Rough figures, taken from calculations and perturbed at random

At the approximate HSE06 level, a complex of Mg at a Zr site and a H_i interstitial in m-ZrO2 shows a complex binding energy, Mg_Zr(-2) + H_i(+1) → Mg_Zr–H_i(-1) of 0.98 eV.
According to approximate r2SCAN, In atom at an interstitial site in the +1 charge state in LaAlO3 (rhombohedral) (remark: r2SCAN's barrier changed by -0.31 eV from the smaller supercell to the larger, so it may not be converged in the cell's size) has a migration barrier (within the (0 0 1) plane) of 0.89 eV.